Machine-learning estimates for known or invented materials (not calculations):

monoclinic BaPF7 in No. 11, T/K = 300 by ML-r²SCAN → κL (isotopically pure) 0.90 W m⁻¹ K⁻¹
Nb2CuS4 in bilayer form by ML-r²SCAN+rVV10 (remark: this method failed a lab check) → separation work 0.404 J m-2
PB4 in Pnma, P migration by the interstitial mechanism, path: the easiest by ML-HSE06 on a learned potential's paths → migration energy ΔEm 1.07 eV
melt-quenched amorphous La2O3-Al2O3-SiO2 (19.8 mol% SiO2 and 17.1 mol% Al2O3, balance La2O3) by an ML model of a learned potential → ρ 5.34 g cm⁻³
zincblende lanthanum nitride (110) by ML-r²SCAN → ionization potential (IP) 2.34 eV
tetragonal Pd5Co2Fe5 in No. 123 by ML-r²SCAN → estimated energy gap 0.00 eV
monoclinic ZnAg3O2 (11-1) in No. 7 by ML-r²SCAN → surface energy per unit area 0.79 J m-2
film of fcc Pt (111) on wurtz-stannite Cu2HgSiSe4 (010) by ML-r²SCAN+rVV10 with HSE06 band edges (remark: this method failed a lab check) → Schottky barrier to the conduction band 0.24 eV
rhombohedral ScLiTe2 (10-14) in No. 166 by ML-r²SCAN → ionization potential (IP) 5.02 eV
junction between In0.25Ga0.75As0.75Sb0.25 and In0.25Al0.75As0.75Sb0.25 on a (110) AlP0.3125Sb0.6875 substrate by ML-HSE06 with spin–orbit coupling (remark: this method failed a lab check) → valence band offset Ev(In0.25Ga0.75As0.75Sb0.25) − Ev(In0.25Al0.75As0.75Sb0.25) 0.35 eV
tetragonal FrTe2O6 in No. 124, T/K = 300 by ML-r²SCAN → κL (isotopically pure) 2.79 W m⁻¹ K⁻¹
film of cubic KZnF3 (110) on tetragonal CuInSe2 (110) by ML-r²SCAN+rVV10 with HSE06 band edges → valence band offset Ev(KZnF3) − Ev(CuInSe2) -3.88 eV
film of fluorite CaF2 (110) on half-Heusler LiZnN (110), fit 3 by ML-r²SCAN+rVV10 with HSE06 band edges → valence band offset Ev(CaF2) − Ev(LiZnN) -5.47 eV
trigonal Ba3Ge2B6O16 in No. 157, neutral oxygen vacancy, at the O-rich extreme by ML-r²SCAN → E_f 3.92 eV
BaCa4GaO7 in C2/c by ML-r²SCAN+U (remark: without LO-TO splitting) → highest phonon wavenumber at q = 0 (without LO–TO splitting) 651 cm-1
tetragonal Tl6Hf2Ge3Te20 in No. 141 by ML-r²SCAN+rVV10 → formation enthalpy -0.31 eV per atom
junction between AlxGa1−xP (x = 0.6875) and AlAs1−xPx (x = 0.3125) on a (001) GaP substrate by ML-HSE06 with spin–orbit coupling (remark: this method failed a lab check) → conduction band offset Ec(AlAs0.6875P0.3125) − Ec(Al0.6875Ga0.3125P) -0.14 eV
orthorhombic BaZnZr2N4 (001) in No. 61, from the bulk band edges by ML-HSE → ionization potential (IP) 3.49 eV
Rb2PbCe2S6 in C2/m by ML-r²SCAN+rVV10 → estimated energy gap 1.04 eV
tetragonal ZnHgBe2Se4 in No. 121, zinc-on-beryllium antisite defect, in the growth regime where the defect forms most readily by ML-r²SCAN+rVV10 with HSE06 band edges (remark: further charges may be stable) → defect formation energy at mid-gap -0.02 eV
CaCuAs in P63/mmc, S on As's site by ML-HSE (remark: further charges may be stable) → ε(+1/0) − Ev 0.43 eV
orthorhombic Ru2P2S in No. 36 by ML-r²SCAN+rVV10 → plasma frequency ωp 2.20 eV
amorphous Ni58Hf27Ti8Si7 oxide by ML-r²SCAN+rVV10 (remark: a learned potential made the glass) → ρ 6.75 g cm⁻³
monoclinic tin(IV) sulfite (Sn(SO3)2) in No. 14, aluminum-on-oxygen substitution by ML-r²SCAN with HSE06 band edges (remark: further charges may be stable) → ε(+1/0) − Ev 2.69 eV